Compound; Space group; Functional; Static dielectric constant κ
RbSbSe3Cl3F9; C2/m, No. 12; ML-r2SCAN and r2SCAN+rVV10; 6.42
CrBS3; P-43m; ML-r2SCAN+U and HSE06; 9.6
K3CoO3; P2_13, No. 198; ML-r2SCAN and r2SCAN+rVV10; 7.7
Ba2Co(AsO4)2; P-1, No. 2; ML-r2SCAN+U and HSE06; 8.9
KSr2OsO5; Immm, No. 71; ML-r2SCAN and HSE06; 16.2
SrGd2BeO5; Pna2_1, No. 33; ML-DFT (r2SCAN); 20.8
RbNaZrO3; C2/c, No. 15; ML-DFT (r2SCAN); 10.4
BaBeO2; R3m; ML-DFT (r2SCAN); 14.6
TlLiZrTe3; Cmcm, No. 63; ML-DFT (r2SCAN); 60.8
Si18PdC19; R3m, No. 160; ML-DFT (r2SCAN); 11.0
SrTl2H8; I422; ML-DFT (r2SCAN); 14.2
ZrGeTe3Se; Cmc2_1, No. 36; ML-r2SCAN+rVV10 and HSE06; 14.0
C11H10O2; P4_2/mmc, No. 131; ML-DFT (r2SCAN); 3.72
LaTiF7; P2_1/c, No. 14; ML-DFT (r2SCAN); 9.9
Na2MgTe2; Cmc21; ML-r2SCAN and r2SCAN+rVV10; 9.3
mullite-type Bi2Fe2Al2O9; -; ML-r2SCAN and HSE06; 13.8
Ga2GeTe; I-42d, No. 122; ML-r2SCAN and r2SCAN+rVV10; 16.4
BaAgF5; P-1, No. 2; ML-DFT (r2SCAN); 8.4
Pb4W3N2O18; R3, No. 146; ML-r2SCAN and r2SCAN+rVV10; 22.0
RaSrW2O2N4; Pc; ML-r2SCANh; 31.3
ZnSn(AsO4)2; I-4m2, No. 119; ML-r2SCAN+U and HSE06; 12.9
AgScMo2O8; P-3m1, No. 164; ML-r2SCAN, with HSE06's ε∞; 10.4
YUO4; I4_1/amd, No. 141; ML-r2SCAN and HSE06; 22.9
BiIn3(BO3)4; R32, No. 155; ML-DFT (r2SCAN); 13.6